{"formula": "(001)-oriented HgBeAsBr surface", "sg": "No. 51", "xc": "ML-r2SCAN+rVV10", "ionization potential [eV]": 5.99}
{"formula": "Cs6GaSb3", "sg": "No. 11", "xc": "ML-r²SCAN", "mh [mₑ]": 1.97}
{"formula": "film of rhenium (0001) on fluorite-structured calcium fluoride (111)", "xc": "ML-r2SCAN+rVV10 with HSE06 band edges", "Schottky barrier to the conduction band [eV]": 3.70}
{"formula": "SrDyMo2O8", "sg": "No. 82", "xc": "ML-r2SCAN+U", "effective mass of electrons [mₑ]": 3.9}
{"formula": "monolayer PtS2 on PtTe", "xc": "ML-r2SCAN+rVV10", "unrelaxed work of adhesion [J/m^2]": 0.34}
{"formula": "Nb3Co3Cu2Te13", "sg": "R3m", "case": "Co and Te on each other's sites, charge: 0", "xc": "ML-r2SCAN+rVV10", "swap energy ΔE_swap for two nearby atoms [eV]": 3.37}
{"formula": "(100)-oriented Ca2Rh3 surface", "sg": "No. 64", "xc": "ML-r²SCAN", "work function φ [eV]": 3.13}
{"formula": "Bi2S3", "sg": "R-3", "case": "at 300 K", "xc": "ML-r²SCAN", "lattice thermal conductivity κ_pure of isotopically pure material [W m⁻¹ K⁻¹]": 1.30}
{"formula": "ScZnPt3RhO", "sg": "No. 127", "xc": "ML-r²SCAN", "predicted VBM–CBM gap [eV]": 0.00}
{"formula": "Ag2CuPSe4", "sg": "No. 195", "case": "copper-on-silver antisite defect (CuAg)", "xc": "ML-HSE", "remark": "further charges may be stable", "charge-state transition level (+1/0) referenced to the VBM [eV]": 0.09}
{"formula": "Ni", "case": "dilute Ga dopant", "xc": "ML-r²SCAN", "dissolution energy from the elemental solute [eV]": -0.98}
{"formula": "In0.625Ga0.375As0.125P0.875/In0.4375Al0.375Ga0.1875As0.5P0.5 on InP(001)", "xc": "ML-HSE06+SOC", "remark": "this method failed a lab check", "hole barrier from the first layer into the second layer [eV]": 0.04}